A fitted model's guesses (not simulated directly):

Formula, Theory, Remark, Separation work [J m⁻²]
Ce(001) on ZrN(001) (rock salt structure), ML-r2SCAN+rVV10, this method failed a lab check, 2.21